Mg14NbSb (10-11) (P-6m2) by ML-RPBE → ΔE_H (RPBE) -0.33 eV
Ba7SrPb4O16 (P-4) by ML-DFT-r2SCAN → electron band mass 0.47 mₑ
Ir(111) deposited on Ti-terminated Mn5Si3-structured Ti5Si3(0001) by ML-r2SCAN+rVV10 (remark: this method failed a lab check) → work of interfacial separation per unit area 5.09 J/m^2
SrIrCuAl5 (Imm2) by ML-DFT-r2SCAN → predicted band-gap energy 0.00 eV
C18H14N8 (P-1) by ML-r2SCAN+rVV10 → electron band mass 5.5 mₑ
Sn (Fd-3m), Cu in dilute solid solution by ML-DFT-r2SCAN → heat of solution ΔH_sol from the pure element 1.29 eV
InGaN2(010) [wurtzite (10-10)]/Xe(110) junction by ML-r2SCAN+rVV10 with HSE06 band edges → band offset VBM(film) − VBM(substrate) 2.60 eV
Hg0.5625Mg0.4375Te/MgSe0.3125Te0.6875 on CdTe(001) by ML-HSE06+SOC (remark: this method failed a lab check) → band offset VBM(first layer) − VBM(second layer) 0.66 eV